{"compound": "K₂NaScF₆ (potassium sodium scandium fluoride)", "space_group": "P1", "method": "ML-r²SCAN", "static dielectric constant ε_0": 7.1}
{"compound": "PbSrBaO₄ (lead strontium barium oxide)", "space_group": "Imma", "method": "ML-r2SCAN+rVV10", "conduction-band effective mass [m₀]": 0.44}